According to ML-r²SCAN, amorphous Ba35Si32Mg18Al15 oxynitride with 25% N (remark: a learned potential made the glass) has a static dielectric constant ε0 of 12.
According to ML-r²SCAN, amorphous yttrium zirconium oxide (Zr/(Y+Zr) = 0.45) (remark: a learned potential made the glass) has a static dielectric constant ε0 of 21.